Rough figures, taken from calculations and perturbed at random.

Q: What is the approximate r2SCAN+rVV10 with HSE06 band edges CBO (film − the substrate) for a SnO2(101)/WSe2(0001) junction? A: about -1.0 eV.
Going by approximate r²SCAN, the association energy for As_C^+ + Be_C^- ⇌ (As_C–Be_C)^0 (positive means attraction) for the Be_C-As_C associate in cubic C (Fd-3m) should be about 2.31 eV.
[approximate r²SCAN] The metastable E(2-/3-) - E_VBM for the Sr_Hf-Si_Hf associate in orthorhombic HfO2 (Pca21) is 5.4 eV.
The approximate HSE06 data give the association energy for neutral pair from neutral constituents (positive means attraction) for the H_i-Nb_Hf associate in monoclinic HfO2 as 2.58 eV.
[approximate HSE06] The association energy for neutral pair from neutral constituents (positive means attraction) for the Ti_Mg-Li_Mg associate in rock-salt MgO is about 4.76 eV.
Approximate HSE06 | the H_i-Hf_La associate in hexagonal La2O3 | association energy for EF at midgap (positive means attraction) | about 0.51 eV
If you need the CBO (film − the substrate) for P-31m CaSb2O6(11-20) on R-3m B(10-11), approximate r2SCAN+rVV10 with HSE06 band edges gives -0.42 eV.
The activation energy for diffusion (Ea) obtained with approximate r²SCAN for Au migration by the vacancy mechanism in Rh (Fm-3m, fcc, on Rh's site, paired with a vacancy of Rh) is about 3.46 eV.
Applied to the Vac_Ga-Ge_Ga associate in β-Ga2O3 (remark: v_Ga can rearrange into a lower defect), approximate HSE06 gives the association energy for Ge_Ga^+ + Vac_Ga^3- ⇌ (Ge_Ga–Vac_Ga)^2- (positive means attraction) as about 1.7 eV.
The approximate HSE06 value of the metastable E_CBM - E(+/0) for a vacancy of S next to a vacancy of S in zinc-blende ZnS (F-43m) is 2.00 eV.
